Estimated by a model fitted to DFT

crystal; symmetry; case; theory; result
monoclinic HfO2; -; lithium atom occupying a hafnium site paired with an extra, interstitial nitrogen atom; estimated HSE06; binding energy for E_F pinned at the host's own trapped hole's level 1.93 eV
alpha-Al2O3; R-3c; Cd on Al's site next to F on O's site; ML-predicted HSE06; binding energy (positive if they attract) (between neutral defects) 7.88 eV